Machine-learning estimates, not calculations

Calculations on Ti diffusing interstitially in 3C-SiC (F-43m, no. 216) (charge state 0) with estimated r²SCAN yield a migration barrier of 2.24 eV.
With estimated r²SCAN, we obtain for As diffusing interstitially in bixbyite In2O3 (Ia-3, no. 206) (charge state -1) a migration barrier of 1.4 eV.
Calculations on Ga-vacancy-assisted migration of Ga-site Ti in zinc blende GaSb (F-43m, no. 216) (charge state 0) with surrogate r²SCAN yield a migration barrier of 1.68 eV.
Calculations on Ag-vacancy-assisted migration of Ag-site Na in fcc Ag (Fm-3m, no. 225) with ML-estimated r²SCAN yield a migration barrier of 0.81 eV.